Estimates for ideal, clean interfaces

Calculations on Fm-3m YB12(100) on Pm-3m YMg(100) with ML-predicted r2SCAN+rVV10 yield a work of separation of 3.73 J/m^2.
Calculations on Cmcm Pd3S(001) on P6/mmm YCu5(0001) with ML-predicted r2SCAN+rVV10 yield a work of separation of 3.24 J/m^2.
Calculations on a palladium(110)/NaInS$_{2}$(10$\bar{1}$4) junction with ML-predicted r2SCAN+rVV10 (remark: this method failed a lab check: work of separation) yield a work of separation of 1.71 J/m^2.
Calculations on a SRO(010)/AlInP$_{2}$(001) [zincblende (100)] junction with ML-predicted r2SCAN+rVV10 (remark: this method failed a lab check: work of separation) yield a work of separation of 1.96 J/m^2.
With ML-predicted r2SCAN+rVV10, we obtain for a Cu$_{3}$Au(111)/HoMg(110) junction a work of separation of 2.79 J/m^2.
Calculations on I41/amd In2S3(001) on Fd-3m MgSc2S4(100) with ML-predicted r2SCAN+rVV10 yield a work of separation of 0.62 J/m^2.
With ML-predicted r2SCAN+rVV10, we obtain for P63/mmc Hf(0001) on Pm-3n W(100) a work of separation of 5.18 J/m^2.
Calculations on a nickel ditelluride (0001)/yttrium monosilicide (111) junction with ML-predicted r2SCAN+rVV10 yield a work of separation of 1.3 J/m^2.
With ML-predicted r2SCAN+rVV10, we obtain for a TbHg(111)/PtIn$_{2}$(111) junction a work of separation of 2.15 J/m^2.
Calculations on a calcium(110)/zinc oxide (11$\bar{2}$0) junction with ML-predicted r2SCAN+rVV10 (remark: this method failed a lab check: work of separation) yield a work of separation of 1.97 J/m^2.
Calculations on Pm-3m NbRh3(100) on P63/mmc Tc(10-10) with ML-predicted r2SCAN+rVV10 yield a work of separation of 5.33 J/m^2.
With ML-predicted r2SCAN+rVV10, we obtain for P63mc CdS(0001)A on I4/mcm TlInSe2(100) a work of separation of 0.56 J/m^2.
With ML-predicted r2SCAN+rVV10, we obtain for the nickel monoaluminide (110)/niobium pentoxide (100) (B-type pentoxide structure) interface (remark: this method failed a lab check: a work of adhesion's change between two substrates) a work of separation of 0.98 J/m^2.
With ML-predicted r2SCAN+rVV10, we obtain for Pnnm CrB4(101) on Pm-3m TmMg(100) a work of separation of 3.99 J/m^2.
With ML-predicted r2SCAN+rVV10, we obtain for a calcium selenide (100)/bismuth indate (110) junction a work of separation of 0.73 J/m^2.
Calculations on a Cu$_{2}$MgSiSe$_{4}$(110)/aluminum nitride (10$\bar{1}$0) junction with ML-predicted r2SCAN+rVV10 yield a work of separation of 0.95 J/m^2.
Calculations on a cadmium diphosphide (110)/neodymium aluminate (10$\bar{1}$4) junction with ML-predicted r2SCAN+rVV10 yield a work of separation of 0.64 J/m^2.
Calculations on a titanium ditelluride (0001)/Sb$_{2}$Te(0001) junction with ML-predicted r2SCAN+rVV10 yield a work of separation of 0.28 J/m^2.
Calculations on an aluminum diboride (0001)/Hf$_{5}$Ge$_{3}$(0001) junction with ML-predicted r2SCAN+rVV10 yield a work of separation of 3.57 J/m^2.
Calculations on a niobium iron antimonide (110)/indium monoselenide (0001) [P6$_{3}$/mmc] junction with ML-predicted r2SCAN+rVV10 yield a work of separation of 0.84 J/m^2.
With ML-predicted r2SCAN+rVV10, we obtain for a LaCd(100)/tin selenide (010) [Cmcm] junction (remark: this method failed a lab check: work of separation) a work of separation of 1.53 J/m^2.
Calculations on a cubic cadmium sulfide (110)/lanthanum oxyfluoride (001) junction with ML-predicted r2SCAN+rVV10 yield a work of separation of 0.8 J/m^2.
Calculations on an Ir$_{3}$Ge$_{7}$(100)/magnesium hydride (110) junction with ML-predicted r2SCAN+rVV10 (remark: this method failed a lab check: work of separation) yield a work of separation of 1.19 J/m^2.
With ML-predicted r2SCAN+rVV10, we obtain for a niobium-tin(110)/Ti$_{2}$GaN(10$\bar{1}$0) junction a work of separation of 2.9 J/m^2.